Estimated by a model fitted to DFT

According to surrogate r²SCAN+rVV10, a SrNb2O6(010)/BaF2(110) stack has a work of interfacial separation of 0.67 J/m².
According to surrogate r²SCAN+rVV10, a LaRh2(100)/La2BiO2(101) stack has a work of interfacial separation of 1.97 J/m².
According to surrogate r²SCAN+rVV10, P-62m Pd2Si(10-10) on Cmc21 K2Se3(010) (remark: this method failed a lab check: work of separation) has a work of interfacial separation of 1.56 J/m².
At the surrogate r²SCAN+rVV10 level, a Pd13Te3(100)/SiC(110) [F-43m] stack (remark: this method failed a lab check: work of separation) shows a work of interfacial separation of 3.03 J/m².
According to surrogate r²SCAN+rVV10, a ZrSi2(010)/YB2(11-20) stack has a work of interfacial separation of 3.45 J/m².
At the surrogate r²SCAN+rVV10 level, a HoHg(100)/AgBr(100) stack (remark: this method failed a lab check: work of separation) shows a work of interfacial separation of 2.18 J/m².
According to surrogate r²SCAN+rVV10, a LaRh(001)/NbGe2(10-10) stack has a work of interfacial separation of 2.52 J/m².
At the surrogate r²SCAN+rVV10 level, a TaN(10-11) [P-6m2]/MoP2(111) stack shows a work of interfacial separation of 3.94 J/m².
According to surrogate r²SCAN+rVV10, a CoAl(110)/TiB(001) stack has a work of interfacial separation of 3.8 J/m².